Estimates, from a fitted model

# ML-estimated band gap [electron volts]; ML-estimated atomic volume [Å³]; ML-estimated melting point [K]
Cs3BiSbI9: 1.8 47 859
BiKTe2: 0.58 36 1030
Pb0.98Sn0.02Se (Fm-3m): 0.18 29 1328
Na3ScI6: 2.9 38 798
MnBi0.1Sb1.9Te4 (R-3m): 0.19 30 896
TeCl0.1Br1.9: 1.9 34 486
Ag4Cs2Gd4S9: 2.3 25 1439
AsCo6S5Cl: 0.74 15.3 1296
Eu3Ho2P4Se16: 1.9 27 1140
Al0.54In0.46N: 3.0 12.4 2105
Nd3NiAlS7: 1.8 21 1684
HfS0.42Se1.58: 1.3 24 1644
Y5As2O12: 5.3 13.4 2034
Rb1.54Ni1.61Ti6.39S16: 0.30 21 1389
K2ZnO2: 3.7 17.8 1115
K2BaSiSe4: 3.3 31 1246
SrRu2O5 (Pbam): 0.34 12.4 1612
Ba2Eu2Sb3S8Cl: 1.7 27 1246
Yb2HfMgO6: 3.9 11.8 2487
Sn0.5Ge0.5Se2: 2.0 28 896
CdAuCl0.3I0.7O2: 2.3 19.0 995
Nd0.9Sc0.1N: 1.3 16.2 2352
Tm2(MoO4)3: 3.5 14.9 1418
LiGa(SnSe3)2: 2.1 27 962
LaCs3F6: 8.9 25 1155
CuNdScSe4 (Imma): 1.0 23 1465
RbBi5HgO9: 2.4 18.1 1024
Er(AlS2)3: 3.1 21 1459
Si0.8H0.2O2: 7.9 13.0 983
K4BaTi3O9: 3.7 15.9 1406
BaZrS0.47Se2.53: 1.3 27 1678
In6GeSe10: 1.6 27 1122